Neural-network predictions for possibly hypothetical materials

We ran ML-r²SCAN+rVV10 with HSE06 band edges on a film of sodium(110) on yttrium tantalate (010) and found that its n-type barrier height is 0.49 eV.
When a film of indium(101) on lanthanum oxybromide (001) is calculated with ML-r²SCAN+rVV10 with HSE06 band edges, the n-type barrier height is 1.23 eV.
When Ga(010) on Hf-ended SrHfO3(010) (orthorhombic perovskite structure) is calculated with ML-r²SCAN+rVV10 with HSE06 band edges, the n-type barrier height is 2.36 eV.
When a film of scandium trialuminide (111) on calcium oxide (001) is calculated with ML-r²SCAN+rVV10 with HSE06 band edges, the n-type barrier height is 1.85 eV.
We ran ML-r²SCAN+rVV10 with HSE06 band edges on a film of nickel(111) on potassium bromide (110) and found that its n-type barrier height is 2.10 eV.
We ran ML-r²SCAN+rVV10 with HSE06 band edges on a film of ruthenium(0001) on sodium oxide (110) and found that its n-type barrier height is 0.77 eV.
When Ni(001) on CaMoO4(112) (scheelite structure) is calculated with ML-r²SCAN+rVV10 with HSE06 band edges, the n-type barrier height is 0.74 eV.
We ran ML-r²SCAN+rVV10 with HSE06 band edges on Pb(111) on Li-ended LiAlO2(101) (γ-LiAlO2 structure) and found that its n-type barrier height is 2.81 eV.
We ran ML-r²SCAN+rVV10 with HSE06 band edges on a film of platinum(111) on diamond-structured carbon(001) and found that its n-type barrier height is 4.47 eV.
When a film of niobium(110) on lanthanum indate (100) is calculated with ML-r²SCAN+rVV10 with HSE06 band edges, the n-type barrier height is 0.63 eV.
When a film of lithium(110) on ceria(111) is calculated with ML-r²SCAN+rVV10 with HSE06 band edges, the n-type barrier height is 0.67 eV.
When a film of lead(001) on potassium tantalate (110) is calculated with ML-r²SCAN+rVV10 with HSE06 band edges, the n-type barrier height is -0.48 eV.
When a film of Pt₃Sn(111) on Li-terminated lithium aluminate (101) is calculated with ML-r²SCAN+rVV10 with HSE06 band edges, the n-type barrier height is 3.29 eV.
When a film of potassium(110) on potassium magnesium fluoride (110) is calculated with ML-r²SCAN+rVV10 with HSE06 band edges, the n-type barrier height is 1.70 eV.
When a film of scandium trialuminide (111) on lanthanum aluminate (10−14) is calculated with ML-r²SCAN+rVV10 with HSE06 band edges, the n-type barrier height is 1.11 eV.
We ran ML-r²SCAN+rVV10 with HSE06 band edges on a film of tin(100) on 4H-structured silicon carbide (11−20) and found that its n-type barrier height is 1.50 eV.
When Re(0001) on Na2O(111) (antifluorite structure) is calculated with ML-r²SCAN+rVV10 with HSE06 band edges, the n-type barrier height is 2.60 eV.
We ran ML-r²SCAN+rVV10 with HSE06 band edges on a film of tungsten(110) on potassium magnesium fluoride (110) and found that its n-type barrier height is 3.19 eV.
When Pb(001) on CaTiO3(001) (orthorhombic perovskite structure) is calculated with ML-r²SCAN+rVV10 with HSE06 band edges, the n-type barrier height is 0.31 eV.
We ran ML-r²SCAN+rVV10 with HSE06 band edges on a film of rhenium(0001) on polar orthorhombic hafnia-structured hafnium oxide (210) and found that its n-type barrier height is 2.53 eV.
When V(110) on LiNbO3(11−20) (lithium niobate structure) is calculated with ML-r²SCAN+rVV10 with HSE06 band edges, the n-type barrier height is 0.71 eV.
When a film of sodium(110) on calcium oxide (110) is calculated with ML-r²SCAN+rVV10 with HSE06 band edges, the n-type barrier height is 1.45 eV.
When a film of rhodium(111) on lithium fluoride (001) is calculated with ML-r²SCAN+rVV10 with HSE06 band edges, the n-type barrier height is 6.52 eV.
When Sr(111) on LaInO3(100) (orthorhombic perovskite structure) is calculated with ML-r²SCAN+rVV10 with HSE06 band edges, the n-type barrier height is 0.67 eV.
We ran ML-r²SCAN+rVV10 with HSE06 band edges on a film of iridium(111) on lithium tantalate (10−10) and found that its n-type barrier height is 1.98 eV.
We ran ML-r²SCAN+rVV10 with HSE06 band edges on a film of CuZn(110) on lithium fluoride (001) and found that its n-type barrier height is 6.29 eV.
We ran ML-r²SCAN+rVV10 with HSE06 band edges on a film of sodium(110) on yttrium orthovanadate (110) and found that its n-type barrier height is 0.13 eV.
When a film of aluminum(111) on polar orthorhombic hafnia-structured zirconia(110) is calculated with ML-r²SCAN+rVV10 with HSE06 band edges, the n-type barrier height is 1.32 eV.
We ran ML-r²SCAN+rVV10 with HSE06 band edges on W(110) on BaO-ended BaZrO3(001) (cubic perovskite structure) and found that its n-type barrier height is 0.88 eV.
When CuAu(101) on SiO2(0001) (quartz structure) is calculated with ML-r²SCAN+rVV10 with HSE06 band edges, the n-type barrier height is 2.75 eV.
When Pd(001) on ScPO4(100) (zircon structure) is calculated with ML-r²SCAN+rVV10 with HSE06 band edges, the n-type barrier height is 2.61 eV.
When a film of tungsten(110) on calcium tungstate (112) is calculated with ML-r²SCAN+rVV10 with HSE06 band edges, the n-type barrier height is 1.26 eV.